A fitted model's guesses for real and hypothetical materials.

ML-r2SCAN, quasi-harmonic to first order run on Co5SbSc12 (space group No. 71) finished: mean linear thermal expansion at 300 K by r2SCAN = 11.8 10⁻⁶/K